Estimated by a model fitted to DFT

{"compound": "zinc-blende BN", "system": "pair made of F at the N position and interstitial Na (F_N–Naᵢ)", "method": "surrogate DFT-HSE06", "remark": "shallow levels aren't counted", "(2+/+) CTL above the VBM [eV]": 2.63}
{"compound": "monoclinic ZrO2", "space_group": "P21/c", "system": "W on Zr's site next to interstitial F", "method": "ML-DFT-HSE06", "remark": "shallow levels aren't counted", "(-/2-) CTL above the VBM [eV]": 4.93}
{"compound": "quartz (SiO₂)", "space_group": "P3₂21", "system": "pair made of Ag at the Si position and interstitial vanadium", "method": "ML-DFT-HSE06", "remark": "shallow levels aren't counted", "(2+/+) CTL above the VBM [eV]": 0.26}
{"compound": "4H-SiC", "space_group": "P6₃mc", "system": "pair made of Be at the Si position and interstitial Fe (Be_Si–Feᵢ)", "method": "ML-estimated DFT-HSE06", "remark": "shallow levels aren't counted", "(+/0) CTL above the VBM [eV]": 0.53}
{"compound": "MgO", "space_group": "Fm-3m", "system": "Ge on Mg's site next to Hf on Mg's site", "method": "ML-predicted DFT-HSE06", "remark": "shallow levels aren't counted", "(0/-) CTL above the VBM [eV]": 5.98}
{"compound": "β-Ga₂O₃", "space_group": "C2/m", "system": "pair made of Mo at the Ga position and interstitial Fe (Mo_Ga–Feᵢ)", "method": "surrogate DFT-HSE06", "remark": "shallow levels aren't counted", "(3+/2+) CTL above the VBM [eV]": 1.75}
{"compound": "c-Si", "system": "pair made of a substitutional Sb atom and interstitial Li (Sb_Si–Liᵢ)", "method": "ML-predicted DFT-HSE06", "remark": "shallow levels aren't counted", "(2+/0) CTL above the VBM [eV]": 0.99}
{"compound": "A-type La₂O₃", "system": "pair made of Hf at the La position and interstitial Na (Hf_La–Naᵢ)", "method": "surrogate DFT-HSE06", "remark": "shallow levels aren't counted", "(0/-) CTL above the VBM [eV]": 5.16}
{"compound": "monoclinic HfO2", "space_group": "P21/c", "system": "Si on O's site next to interstitial N", "method": "ML-predicted DFT-HSE06", "remark": "shallow levels aren't counted", "(-/3-) CTL above the VBM [eV]": 4.21}
{"compound": "tetragonal HfSiO₄", "space_group": "I4₁/amd", "system": "pair made of In at the Si position and Zn at the Hf position (InSi–ZnHf)", "method": "estimated DFT-HSE06", "remark": "shallow levels aren't counted", "(0/-) CTL above the VBM [eV]": 0.88}
{"compound": "zinc-blende ZnSe", "system": "pair made of Fe at the Zn position and Te at the Se position (FeZn–TeSe)", "method": "ML-estimated DFT-HSE06", "remark": "shallow levels aren't counted", "(+/0) CTL above the VBM [eV]": 0.32}
{"compound": "monoclinic ordered Hf₀.₅Zr₀.₅O₂", "space_group": "Pc", "system": "pair made of Ca at the Hf position and Sr at the Zr position (CaHf–SrZr), ordered alloy phase", "method": "ML-predicted DFT-HSE06", "remark": "shallow levels aren't counted", "(2-/4-) CTL above the VBM [eV]": 1.76}